Estimates for ideal, clean interfaces

| formula | method | remark | work of separation [J/m²] |
|---|---|---|---|
| rhombohedral Ga2O3(0001) covered by c-BN(100) | ML-r²SCAN+rVV10 | - | 2.9 |
| I4/mcm TiSb2(101) on Pmmn Cu3Ge(100) | ML-r²SCAN+rVV10 | - | 1.83 |
| spinel ZnCr2O4(100) covered by hexagonal VB2(10-12) | ML-r²SCAN+rVV10 | this method failed a lab check: work of separation | 3.69 |
| cubic SrF2(111) covered by rhombohedral GeSb2Te4(0001) | ML-r²SCAN+rVV10 | - | 0.27 |
| tetragonal TiAl(001) covered by cubic Sc3InN(110) | ML-r²SCAN+rVV10 | - | 2.17 |
| monoclinic La2Si2O7(011) covered by hexagonal Zr(0001) | ML-r²SCAN+rVV10 | this method failed a lab check: work of separation | 1.33 |
| cubic Lu2O3(110) covered by cubic ScB12(110) | ML-r²SCAN+rVV10 | this method failed a lab check: work of separation | 2.84 |
| trigonal ZrSe2(0001) covered by cubic Cs2SnCl6(111) | ML-r²SCAN+rVV10 | - | 0.23 |
| hexagonal GdInO3(10-10) covered by perovskite Ti3AlC(100) | ML-r²SCAN+rVV10 | this method failed a lab check: work of separation | 2.67 |
| rhombohedral LiCoO2(0001) covered by hexagonal NbN(10-10) | ML-r²SCAN+rVV10 | this method failed a lab check: work of separation | 1.06 |
| tetragonal HgCdTe2(001) [zincblende (100)] covered by tetragonal PrOI(001) | ML-r²SCAN+rVV10 | - | 0.18 |
| Fd-3m Si(100) on Pnma CaZrO3(001) | ML-r²SCAN+rVV10 | - | 1.48 |
| Pm-3m LaPb3(111) on Pm-3m ScAl3(111) | ML-r²SCAN+rVV10 | - | 1.6 |
| cubic Ir(100) covered by hcp Lu(10-10) | ML-r²SCAN+rVV10 | - | 5.88 |
| Pm-3m TmAu(100) on P-3m1 PdTe2(0001) | ML-r²SCAN+rVV10 | - | 2.51 |
| P4mm BaTiO3(110) on C2/m HgCdO2(100) | ML-r²SCAN+rVV10 | - | 1.06 |
| L12 Ni3Si(110) covered by trigonal Co2AlSi2(0001) | ML-r²SCAN+rVV10 | - | 4.78 |
| tetragonal Sn(101) covered by tetragonal TiGa3(001) | ML-r²SCAN+rVV10 | - | 1.79 |
| Pt(111) in contact with B-ended aluminium diboride-type VB2(0001) | ML-r²SCAN+rVV10 | this method has passed no lab check, and failed one on pairs that react | 3.75 |
| L21 Co2FeAl(100) covered by TaN(11-20) (P-62m) | ML-r²SCAN+rVV10 | - | 3.26 |
| cubic YIr2(111) covered by cubic Cu3Au(111) | ML-r²SCAN+rVV10 | - | 3.29 |
| Pmn21 TaIrTe4(001) on R-3m RbSmSe2(0001) | ML-r²SCAN+rVV10 | this method failed a lab check: work of separation | 0.29 |
| cubic MgAu(100) covered by rutile IrO2(110) | ML-r²SCAN+rVV10 | - | 4.11 |
| cubic CdF2(110) covered by cubic GaAs(110) | ML-r²SCAN+rVV10 | - | 1.24 |
| tetragonal Bi2O2Te(103) covered by bcc Na(110) | ML-r²SCAN+rVV10 | this method failed a lab check: work of separation | 0.92 |
| α2-Ti3Al(20-21) covered by fcc Au(110) | ML-r²SCAN+rVV10 | - | 3.78 |
| trigonal Ac2O3(01-11) covered by monoclinic V2O5(001) | ML-r²SCAN+rVV10 | - | 1.56 |
| chalcopyrite CuBS2(101) covered by fcc Co(110) | ML-r²SCAN+rVV10 | this method failed a lab check: work of separation | 2.27 |
| P42/nmc Nb4O5(201) on P63mc CdBr2(0001) [4H polytype] | ML-r²SCAN+rVV10 | this method failed a lab check: work of separation | 0.45 |
| Cmc21 ZrGeTe4(010) on Fm-3m Na2S(110) | ML-r²SCAN+rVV10 | - | 0.25 |
| AuCu3-type TmIn3(100) covered by rhombohedral Bi(0001) | ML-r²SCAN+rVV10 | - | 0.94 |
| pyrite-type RuTe2(111) covered by trigonal CaCd2As2(0001) | ML-r²SCAN+rVV10 | - | 0.94 |